Estimates for ideal, clean interfaces

## CuPd(110) on ZrSi2(001) (C49 structure)
ML-r²SCAN+rVV10 results
remark: this method has passed no lab check, and failed one on pairs that react
W$_{sep}$: 3.5 J m⁻²

## Pm-3m Ba3SnO(100) on P63/mmc Tb(10-10)
ML-r²SCAN+rVV10 results
W$_{sep}$: 1.4 J m⁻²